Output of a DFT surrogate for materials that may not exist (not calculations)

ML-HSE run on amorphous Ge59Si11Se18S12 (remark: a learned potential made the glass) finished: predicted electronic gap not counting tail states = 1.64 eV
ML-r2SCAN+U run on BaNiAsO6 in P3m1 (remark: without LO-TO splitting) finished: highest phonon wavenumber at q = 0 (without LO–TO splitting) = 766 1/cm
ML-r²SCAN run on Y2Ge in P-3m1, trigonal finished: shear elastic modulus = 32.6 GPa
ML-r²SCAN run on Ga28Al4Ca7SrBa8 (1 1 4) in I4mm, tetragonal finished: WF = 3.27 eV
ML-r2SCAN+U run on La3WO7 in R-3m (remark: without LO-TO splitting) finished: highest phonon wavenumber at q = 0 (without LO–TO splitting) = 755 1/cm
ML-r2SCAN+rVV10 run on antimony telluride (0001)/Ca3PN(110) (remark: this method failed a lab check) finished: work of separation = 0.66 J/m^2
ML-r²SCAN run on Ca5Ga19Cu4Ni6 in P63/mmc finished: predicted band-gap energy = 0.00 eV
ML-r²SCAN run on largely disordered HfLu/alumina interface (remark: a learned potential made the glass) finished: rigid work of separation = 4.72 J/m^2
ML-r2SCAN+rVV10 with HSE06 band edges run on Re2KO4F7 in P2/c, monoclinic, fluorine-site vacancy (remark: further charges may be stable) finished: acceptor ionization energy (-1/0) = 4.98 eV
ML-r2SCAN with HSE06 band edges run on ScCu2Ga on top of 3C-SiC(100) (remark: this method failed a lab check) finished: Schottky barrier height for electrons = 0.30 eV
ML-r2SCAN+rVV10 run on amorphous As20Sb18Se54Te8 (remark: a learned potential made the glass) finished: energy of formation = -0.07 eV atom⁻¹
ML-r²SCAN run on Ba2LiBrS6 (1 1 1) in Fm-3m, cubic finished: IP = 4.60 eV
ML-r2SCAN+rVV10 run on PdMo2Bi3Tc3Mn2 (1 0 -1) in Cm, monoclinic finished: E_surf = 1.32 J/m^2
ML-DD-RSH-CAM run on Cs3Sb in P63/mmc, hexagonal, antimony-site vacancy (remark: further charges may be stable) finished: (0/+1) thermodynamic transition level above the valence band edge = 0.99 eV
ML-r²SCAN run on GeLu2O5 (1 1 0) in Cmc21, orthorhombic finished: E_surf = 1.03 J/m^2
ML-r²SCAN run on amorphous Fe0.53Ti0.25B0.22 (remark: a learned potential made the glass) finished: mass density (ρ) = 6.36 g/cm^3
ML-r²SCAN run on amorphous Si0.58W0.27La0.15 (remark: a learned potential made the glass) finished: mass density (ρ) = 8.05 g/cm^3
ML-r2SCAN with hybrid band edges run on amorphous Si0.9Mg0.1O1.9 on monolayer MoTe2 (remark: a learned potential made the glass; this method failed a lab check) finished: CBO (Si0.9Mg0.1O1.9 minus MoTe2) = 2.25 eV
ML-r²SCAN run on Fe2TeO6 in P21/c, monoclinic, at 300 K finished: isotopically pure lattice thermal conductivity = 10.4 W m-1 K-1
ML-r2SCAN+D3 run on amorphous Te0.49Se0.2Si0.17Ge0.14 (remark: a learned potential made the glass) finished: ΔE_f = -0.06 eV atom⁻¹
ML-r²SCAN run on TbNiAl2 in Cmcm finished: shear elastic modulus = 62 GPa
ML-r2SCAN with HSE06's shift run on amorphous Y91Ni9 oxide (remark: a learned potential made the glass; this method failed a lab check) finished: predicted Tauc gap = 4.52 eV
ML-r2SCAN+rVV10 run on amorphous Al0.51Mg0.26Sn0.23O1.48 (remark: a learned potential made the glass) finished: energy of formation = -2.73 eV atom⁻¹
ML-r2SCAN+rVV10 run on Sr4GeSe2 (3 3 2) in I-42d, tetragonal finished: E_surf = 0.71 J/m^2